Estimated by a model fitted to DFT

Formula; Functional; Remark; Work of separation [J/m^2]
tetragonal TiAl3(112) deposited on hexagonal GaN(11-20); ML-estimated r2SCAN+rVV10; this method failed a lab check: work of separation; 2.65
tetragonal CdSnAs2(100) deposited on kesterite Cu2ZnGeTe4(100); ML-estimated r2SCAN+rVV10; -; 1.56
fcc Al(111) deposited on rutile CoF2(101); ML-estimated r2SCAN+rVV10; this method failed a lab check: work of separation; 1.14
Sr(001) bonded to Ta-ended tungsten carbide-structured TaN(10−11); ML-estimated r2SCAN+rVV10; this method has passed no lab check, and failed one on pairs that react; 1.83